Rough figures, taken from calculations and perturbed at random.

Note on Ga for Si in plane 3 (site 1, with 4 Si as neighbours) at a contact of amorphous Ni0.50Si0.50 on Si, sample 3: segregation energy ΔE_seg vs. bulk with approximate HSE06 (VASP, unrelaxed) is -0.14 eV.
The table lists the approximate HSE06 + SOC segregation energy ΔE_seg vs. bulk for interface sample 2 of amorphous Ni0.50(Si,Ge)0.50 on Si0.5Ge0.5 with Ge replaced by Sn in layer 3 (site 4, 4-fold coordinated by Si) as 0.09 eV.
Q: What is the approximate r2SCAN (VASP, relaxed, k points: 4, spin orbit: False) segregation energy ΔE_seg vs. bulk for sample 1 of the contact of amorphous Ti0.50Ge0.50 on germanium with Ge replaced by Sb at plane 5, site 1 (4 Ge neighbours)? A: -0.1 eV.
Estimated segregation energy ΔE_seg vs. bulk for Sn for Si in plane 4 (site 1, with 4 Si as neighbours) at a contact of amorphous Zr0.50Si0.50 on Si, sample 2 (approximate r2SCAN (VASP, relaxed, force limit: 0.01, spin orbit: False)): 0.41 eV.
With the approximate r2SCAN (VASP, relaxed) functional, the segregation energy ΔE_seg vs. bulk for As for Si in plane 3 (site 1, with 2 Ge and 2 Si as neighbours) at a contact of amorphous Ni0.50(Si,Ge)0.50 on Si0.5Ge0.5, sample 1 works out to -0.66 eV.
Evaluating the segregation energy ΔE_seg vs. bulk for the S impurity occupying Si site 7 in layer 1 of an amorphous Ti0.50Si0.50 contact to Si (5 Ti and 2 Si neighbors, wide sample 3) with approximate HSE06 + SOC gives about -2.8 eV.
Estimated segregation energy ΔE_seg vs. bulk for sample 23 of the contact of amorphous Ti0.50Si0.50 on silicon with Si replaced by Ga at plane 2, site 1 (4 Si neighbours) (approximate HSE06 + SOC): about -0.55 eV.
Approximate r2SCAN (VASP, relaxed) puts the segregation energy ΔE_seg vs. bulk for Sb substituting for Si in atomic layer 1 of the interface between amorphous Ni0.50Si0.50 and Si (site 4, coordinated by 2 Ni and 2 Si, sample 4) at -1.15 eV.
The value we adopt for the approximate r2SCAN (VASP, relaxed) segregation energy ΔE_seg vs. bulk of P for Si in plane 1 (site 1, with 1 Co and 3 Si as neighbours) at a contact of amorphous Co0.50Si0.50 on Si, sample 2 is about -1.00 eV.
Going by approximate r2SCAN (VASP, relaxed, force limit: 0.01), the segregation energy ΔE_seg vs. bulk for sample 4 of the contact of amorphous Hf0.50Si0.50 on silicon with Si replaced by Sn at plane 4, site 1 (4 Si neighbours) should be -0.11 eV.
Next is interstitial Sb in the amorphous film of an a-Ti0.50Si0.50/Si contact (site 1, 4 Ti and 5 Si neighbors, sample 23), where approximate HSE06 + SOC puts the segregation energy ΔE_seg vs. bulk at about -0.80 eV.
For the segregation energy ΔE_seg vs. bulk of sample 11 of the contact of amorphous Ti0.50Si0.50 on silicon with Si replaced by Ga at plane 4, site 1 (4 Si neighbours), approximate HSE06 + SOC yields -1.0 eV.
In approximate r2SCAN (Ansatz, on VASP's structure, k points: 4), the segregation energy ΔE_seg vs. bulk associated with S for Si in plane 4 (site 1, with 1 Ge and 3 Si as neighbours) at a contact of amorphous Ti0.33(Si,Ge)0.67 on Si0.5Ge0.5, sample 4 is -0.40 eV.
Our approximate r2SCAN (VASP, relaxed) estimate of the segregation energy ΔE_seg vs. bulk for Sb for Ge in plane 4 (site 3, with 1 Ge and 3 Si as neighbours) at a contact of amorphous Ti0.50(Si,Ge)0.50 on Si0.5Ge0.5, sample 2 is about -0.40 eV.
